Estimates, from a fitted model

# ML-estimated low-frequency dielectric constant; ML-estimated thermal conductivity κ [W/(m K)]; ML-estimated band gap [eV]; ML-estimated enthalpy of formation [eV per atom]; ML-estimated Debye temperature Θ_D [kelvins]
Ba$_2$Si$_2$NiO$_7$: 8.8, 2.7, 4.76, -3.01, 426
BaSr$_2$Ge$_2$O$_7$: 10.6, 1.9, 4.91, -2.77, 371
La$_2$NiIrO$_6$ (#14): 18.6, 3.1, 0.40, -2.47, 350
TmMgAlO4 (thulium magnesium aluminum oxide): 12.3, 4.7, 6.74, -3.57, 599
Bi$_{0.72}$Sc$_{0.28}$AsO$_4$: 24.7, 1.6, 3.63, -1.72, 353
Sr$_2$LaSbO$_6$: 17.8, 2.1, 4.04, -2.96, 417
Cd$_3$SiO$_2$(AsO$_4$)$_2$: 9.8, 2.3, 4.14, -1.80, 372
Hf$_{0.37}$H$_{0.63}$N: 15.7, 4.8, 2.75, -0.71, 391